Rough figures, taken from calculations and perturbed at random.

The short answer is that the approximate HSE metastable transition level below conduction band (+2/+1) for the aluminum-carbon pair (AlGa–CO) in monoclinic Ga2O3 (remark: Al_Ga–C_O(+2) has rearranged away from the named sites; the host may rearrange around Al_Ga–C_O(+2)) is 1.5 eV.
If you need the transition level above valence band (0/-2) for the calcium-oxygen pair (CaAl–ON) in w-AlN (remark: at or just beyond a band edge in HSE06), approximate r²SCAN gives about 5.54 eV.
With approximate r2SCAN+rVV10, the work of separation for a two-layer SnS slab is 0.48 J/m².
For Sb substituting for As or P at the In0.5Al0.5As/InP(001) interface (1.43×10¹⁴ atoms/cm²), the partition energy (inside In0.5Al0.5As less inside InP) at the approximate r²SCAN level of theory is 0.13 eV.
Within approximate r²SCAN, the upper bound on the migration barrier (in all three dimensions) for Mo migration by the interstitial mechanism in ZrSiO4 (I41/amd, zircon-type, charge +2, unpaired electrons: 2) comes to about 3.6 eV.
The entry for the magnesium-sodium pair (MgCu–NaCu) in cuprite Cu2O (remark: the host may rearrange around Mg_Cu–Na_Cu(0)) records the approximate HSE metastable transition level below conduction band (+1/0) as about 0.7 eV.
Note on a Mo Σ3(112) grain boundary with O at interstitial site 1 (2-fold supercell): segregation energy per defect with approximate r²SCAN is about -2.0 eV.
Question: For a Σ19(116) CSL boundary in W with B solute in interstitial void 2, what is the segregation energy per defect in approximate r²SCAN? Answer: about -3.98 eV.
For the carbon-fluorine pair (CS–FS) in molybdenite (MoS2) (P63/mmc, hexagonal), the binding energy (positive if they attract) (C_S(-1) + F_S(0) → C_S–F_S(-1)) expected from approximate HSE is 0.6 eV.
In approximate HSE, the binding energy (positive if they attract) (between neutral defects) associated with Bi on Si's site next to interstitial Si in diamond cubic Si (Fd-3m) is about -0.4 eV.
Here the energy relative to the main interface site (in place of Ga, in the interior of GaAs) for Sc substituting for Al or Ga at the Al0.25Ga0.75As/GaAs(001) interface (1.56×10¹⁴ atoms/cm²) is given by approximate HSE as about 0.01 eV.
Checked the approximate HSE06+SOC electron barrier from the first layer into the second for the Ga0.875Al0.125Sb/GaSb heterojunction, (001) orientation, at the in-plane lattice constant of InAs and got 0.07 eV.
